- melt-quenched amorphous ZrO₂–TeO₂ (85 mol% ZrO₂, 15 mol% TeO₂): ML-r2SCAN+rVV10 (remark: a learned potential made the glass) formation energy -3.3 eV/atom
- a-Co₃₄Fe₂₆Si₂₆B₁₄ (at.%): ML-DFT-r2SCAN (remark: a learned potential made the glass) formation energy -0.1 eV/atom
- melt-quenched amorphous Sb₈Te₆₈Se₂₄ (at.%): ML-r2SCAN+rVV10 (remark: a learned potential made the glass) formation energy 0.1 eV/atom
- melt-quenched amorphous TeO₂–Bi₂O₃–Ta₂O₅–SiO₂ (59.9 mol% TeO₂, 29.3 mol% Bi₂O₃, 6.8 mol% Ta₂O₅, 4.1 mol% SiO₂): ML-r2SCAN+rVV10 (remark: a learned potential made the glass) formation energy -1.5 eV/atom
- amorphous Sn50Ga26Sb24 oxide: ML-r2SCAN+rVV10 (remark: a learned potential made the glass) formation energy -1.8 eV/atom
- a-Fe₆₄Cr₉B₂₇ (at.%): ML-DFT-r2SCAN (remark: a learned potential made the glass) formation energy 0.0 eV/atom
- amorphous Si86K11Zr3 oxide: ML-r2SCAN+rVV10 (remark: a learned potential made the glass) formation energy -3.0 eV/atom
- amorphous Al50P23Y18La9 oxynitride with 55% N: ML-r2SCAN+rVV10 (remark: a learned potential made the glass) formation energy -2.2 eV/atom